{"compound": "Ba3Rh7Ge2", "space_group": "R-3m", "method": "ML-DFT (r2SCAN)", "ε2 at 0.75 eV excluding the intraband (Drude) term": 55}
{"compound": "K3TiCr8O7F23", "space_group": "P3", "method": "ML-DFT (r2SCAN)", "estimated change in band gap per unit volumetric strain [eV]": -0.06}
{"compound": "Ge2TeS", "space_group": "Pmc21", "system": "at 300 K", "method": "ML-r²SCAN+rVV10", "phonon thermal conductivity [W/(m K)]": 1.54}
{"compound": "Ag3 Co8 Ga4 V22", "space_group": "P21212, no. 18", "method": "ML-DFT (r2SCAN)", "largest intraband plasma frequency [eV]": 2.23}
{"compound": "Ba4Te3", "space_group": "Pm-3m", "method": "ML-r²SCAN+rVV10", "imaginary part of the dielectric function at 633 nm": 0.5}
{"compound": "Ga7 Mn3", "space_group": "Im-3m, no. 229", "method": "ML-DFT (r2SCAN)", "cohesive energy [eV atom⁻¹]": 3.08}
{"compound": "Fe4 Mg1 Ni1 O8", "space_group": "R3m, no. 160", "method": "ML-hybrid DFT (HSE06)", "refractive index (RI)": 2.19}
{"compound": "GeTe(111) (Fm-3m) grown on Y3TaO7(110) (C2221)", "method": "ML-r²SCAN+rVV10", "smallest cross-interface atomic separation [angstrom]": 1.92}
{"compound": "F1 Ga3 O4", "space_group": "Cc, no. 9", "method": "ML-hybrid DFT (HSE06)", "estimated Eg (direct) [eV]": 4.32}
{"compound": "V2Rh3Al", "space_group": "Cmmm", "method": "ML-DFT (r2SCAN)", "saturation magnetization [T]": 0.037}
{"compound": "Ga3 Ru2 Sm3", "space_group": "Cmcm, no. 63", "method": "ML-DFT (r2SCAN)", "remark": "4f moments left out", "net magnetization [μ_B/atom]": 0.001}
{"compound": "Ba4 Mo1 Nb3 O12", "space_group": "Im-3m, no. 229", "method": "ML-r²SCAN+U", "reflectivity at 650 nm [%]": 16.5}